Estimated by a model fitted to DFT

monoclinic HfO2, single Hf vacancy paired with a single N interstitial at nearest-neighbour distance by ML-HSE06 => neutral-state association energy 4.99 eV